# Machine-learning estimates for known or invented materials (not first-principles results)

Calculations on NASICON NTP with ML-DFT (r2SCAN) yield a static dielectric constant ε0 of 14.
With ML-DFT (r2SCAN), we obtain for CaCu₂Hg₃Mo₂O₁₃ (space group No. 148) a static dielectric constant ε0 of 29.
With ML-hybrid DFT (HSE06), we obtain for Cs₃InP₂ (space group No. 72) a static dielectric constant ε0 of 14.
Calculations on Ag₃CaFe₂(PO₄)₃ (space group No. 1) with ML-r2SCAN+U, with HSE06's ε∞ yield a static dielectric constant ε0 of 11.
With ML-r2SCAN, with HSE06's ε∞, we obtain for Na2Gd3AsW4O20 (space group I-4) a static dielectric constant ε0 of 14.
With ML-r2SCAN+U and HSE06, we obtain for Rb₂CuOsO₆ (space group No. 139) a static dielectric constant ε0 of 16.
Calculations on RbAgSe (space group P4/nmm) with ML-r2SCAN and r2SCAN+rVV10 yield a static dielectric constant ε0 of 11.
With ML-DFT (r2SCAN), we obtain for SrBi3O4Cl3 (space group P21/m) a static dielectric constant ε0 of 24.
Calculations on MgGa2TeO6 (space group C2/c) with ML-DFT (r2SCAN) yield a static dielectric constant ε0 of 13.
With ML-DFT (r2SCAN), we obtain for PtIn₆Al₂O₈ (space group No. 225) a static dielectric constant ε0 of 15.
With ML-r2SCAN and r2SCAN+rVV10, we obtain for Li₃LaSe₃ (space group No. 5) a static dielectric constant ε0 of 13.
With ML-r2SCAN and PBEsol, we obtain for GdBiO₄ (space group No. 15) a static dielectric constant ε0 of 21.